Estimates, from a fitted model

For each compound: ML-estimated indentation hardness [HV]; ML-estimated volume per atom [Å³/atom]
FeS₁.₂₃O₀.₁ 260 16.9
MnNi0.95Pt0.05 430 12.7
neodymium zinc selenide Nd₂ZnSe₄ 290 26
niobium germanide Nb₂Ge 1000 16.8
Ru₂O₃ (diruthenium trioxide) 1700 10.3
cobalt phosphide Co₅P₄ 1100 11.9
intermetallic Mg₅Ca 160 27
Fe2S3 310 15.9
Rb₉SbS₆ 69 35
intermetallic Sc₅FeSn₃ 534 22
Nb₂Sn₀.₈As₀.₂C 390 15.3
intermetallic AlV₂ 440 14.2
sodium iron oxide NaFe₂O₄ 531 11.6
rubidium phosphide Rb₃P₄ 190 32
intermetallic TiCr 290 14.4
hafnium tungsten carbide Hf₀.₈₉W₀.₁₁C 2800 12.3